Zr3Ni4Si2 in P-62m by ML-DFT-r2SCAN => interband imaginary permittivity ε″ at 1.5 eV 27.3
O$_{12}$H$_{14}$Sb$_{4}$ in P$\bar{1}$ by ML-r2SCAN+SOC => spin-splitting parameter α of the conduction band 0.0000 eV Å
Li$_{3}$Zn$_{2}$SbO$_{6}$ in C2/m by ML-DFT-r2SCAN => cohesive energy per atom 4.14 eV atom⁻¹
MgGa$_{2}$S$_{4}$ in I$\bar{4}$2m, calculated at 300 K by ML-DFT-r2SCAN => upper cut-off frequency enclosing 50% of the integrated spectral thermal conductivity κ(ω) 59.6 1/cm
amorphous (HfO$_{2}$)$_{0.742}$(Nb$_{2}$O$_{5}$)$_{0.258}$ by ML-r2SCAN with HSE06's shift (remark: a learned potential made the glass; this method failed a lab check) => index of refraction (n) for 633 nm light 2.143
ZrPd$_{2}$Al$_{3}$ in P6/mmm by ML-DFT-r2SCAN => T$_{Debye}$ 468 K
Ca$_{2}$Co$_{6}$P$_{5}$ in I4/mmm by ML-DFT-r2SCAN => CIELAB lightness L* 74.3
Eu$_{5}$(PO$_{4}$)$_{3}$I in P6$_{3}$/m by ML-DFT-r2SCAN => magnetization 1.206 T
Rb$_{2}$MnTe$_{3}$ in Cmce by ML-r2SCAN+rVV10 => spin-wave bandwidth 37 meV
ScCdPu$_{2}$O$_{8}$ in C2/m by ML-DFT-r2SCAN => magnetization 0.315 T
SnIrVO$_{6}$ in P$\bar{3}$1c by ML-DFT-r2SCAN => cohesive energy with SOC 5.18 eV atom⁻¹
ZnMnTeSe in R3m by ML-r2SCAN+rVV10 and HSE06 => maximum polar-mode LO frequency ω$_{LO}$ 243 1/cm
Co3Pd10Pt3 in P63/mcm by ML-DFT-r2SCAN => root-mean-square Fermi velocity 3.47 ×10⁵ m/s
WMn2Pd9 in P4/mmm by ML-DFT-r2SCAN => net spin moment 0.440 μB/atom
Cr2Nb2C3 in C2/m by ML-DFT-r2SCAN => interband imaginary permittivity ε″ at 3 eV 15.3
GaTaO$_{4}$ in Pnna by ML-r2SCANh => predicted band gap including spin-orbit coupling 4.92 eV